Neural-network predictions for real and hypothetical materials (not first-principles results).

We ran ML-r²SCAN+rVV10 with HSE06 band edges on a TiAl (101) coating on NaCl (110) (rock salt structure) and found that its electron Schottky barrier is 1.69 eV.